Rough figures, taken from calculations and perturbed at random

When Ru migration by the interstitial mechanism in HfO2 in Pca21 (polar orthorhombic, charge +1, unpaired electrons: 1) is calculated with approximate HSE06, the Em along [0 0 1] is 2.72 eV.